# Machine-learning estimates for real and hypothetical materials

Crystal & Symmetry & Theory & Result \\
\hline
LaY$_{2}$Sc$_{3}$Se$_{6}$ & Pmmm & ML-r2SCAN+rVV10 & imaginary part of the interband dielectric function at 0.5 eV 22 \\
Li$_{2}$YBi$_{3}$Cl$_{14}$ & P2/m & ML-r2SCAN+rVV10 & cell volume per atom 27 Å^3/atom \\
tungsten diselenide (0001) (P6$_{3}$/mmc)/CuAl(10$\bar{1}$) (C2/m) interface & - & ML-r2SCAN+rVV10 & d$_{min}$ (film–substrate) 2.5 angstrom \\
La$_{2}$Cu$_{3}$As & Fmmm & ML-r²SCAN & ρ 7.1 g/cm^3 \\
cesium perchlorate & Pmn2$_{1}$ & ML-r²SCAN & lattice vibrational free energy at 50 K 78 meV atom⁻¹ \\
Ce$_{2}$Zn$_{3}$Si & Fmmm & ML-r²SCAN & ρλ product along the best axis 27 ×10⁻¹⁶ Ω m² \\
Rb2Zn4PPtC4N7 & P2/c & ML-r²SCAN & amorphous limit of the lattice thermal conductivity 0.66 W m-1 K-1 \\
CaSrGa2Zn2 & P4mm & ML-r²SCAN & volume-normalized absorption cross section of a small nanosphere in water (700–1350 nm) 5.5 μm²/μm³ \\
Ca4Zr3O10 & Pnma & ML-r2SCAN shifted to the HSE06 gap & long-wavelength Δn 0.018 \\
ordered SrGa$_{1.5}$Al$_{2.5}$ & P$\bar{4}$m2 & ML-r²SCAN & −Re(ε)/Im(ε) at a wavelength of 633 nm 0.0 \\
LaIrMn2 & I-43m & ML-r²SCAN & ħω_p (intraband, unscreened) 1.8 eV \\
CeHgZn3 & I4mm & ML-r²SCAN & net magnetization 0.00 μB/atom \\
Li$_{2}$InGaSe$_{4}$ & I$\bar{4}$ & ML-HSE06 & estimated direct band gap 2.9 eV \\
GaSnSbO6 & P42nm & ML-r2SCAN+rVV10 & cell volume per atom 11 Å^3/atom \\
IrSbXeF$_{12}$ & Cc & ML-r2SCAN+rVV10 shifted to the HSE06 gap & optical absorption coefficient for vertical transitions at a wavelength of 589 nm 0 per μm \\
CaMg$_{2}$Rh & Cmcm & ML-r²SCAN & −Re(ε)/Im(ε) at a wavelength of 633 nm 0.6 \\
La2AuPt4In3 & P-4m2 & ML-r²SCAN & T$_{Debye}$ 149 K \\
CsPdCe$_{2}$S$_{4}$ & Cmcm & ML-r²SCAN & density of states at the Fermi level 0.7 per eV per atom \\
Au$_{5}$TaFe$_{4}$ & P4/mmm & ML-r²SCAN & maximum plasma frequency 5.6 eV \\
CrInO3 & Cmcm & ML-r2SCAN+U & C$_{11}$ 362 GPa \\
TiVGe$_{3}$B$_{15}$As$_{14}$ & I4mm & ML-r²SCAN & imaginary part of the interband dielectric function at 3 eV 15 \\
MgGa$_{2}$Br$_{8}$ & C2/m & ML-r2SCAN+rVV10 shifted to the HSE06 gap & η$_{max}$ of an ideal 0.5 μm thick solar cell (direct transitions only) 0 % \\
Ta$_{6}$NiGa$_{2}$ & P$\bar{6}$2m & ML-r²SCAN & interband ε$_{2}$ averaged over 800–2500 nm 38 \\
SrUO4 & P21/c & ML-r2SCAN shifted to the HSE06 gap & long-wavelength Δn 0.07 \\
NaGdMnTiO$_{6}$ & Pc & ML-r2SCAN shifted to the HSE06 gap & refractive index n in the crystallographic c direction at λ = 589 nm 2.5 \\
Zr$_{2}$W$_{3}$Al & P6$_{3}$/mmc & ML-r²SCAN & R at the reflectance dip 52 % \\
MgCo$_{2}$Sn & Fm$\bar{3}$m & ML-r²SCAN & lattice vibrational free energy at 298 K -6 meV atom⁻¹ \\
BaSr$_{2}$Ta$_{6}$N$_{12}$ & R3 & ML-r²SCAN & estimated direct band gap 1.8 eV \\
Sc3RuAl2 & P4/mmm & ML-r²SCAN & C$_{44}$ 86 GPa \\
cesium hexachloroplatinate (110) (Fm$\bar{3}$m)/silicon nitride (10$\bar{1}$0) (P6$_{3}$/m) interface & - & ML-r2SCAN+rVV10 & d$_{min}$ (film–substrate) 2.1 angstrom \\
Ga$_{2}$PdIr$_{2}$ & Immm & ML-r²SCAN & maximum plasma frequency 6.1 eV \\
Mg$_{4}$InGe & P4/mmm & ML-r²SCAN & density of states at the Fermi level 0.32 per eV per atom \\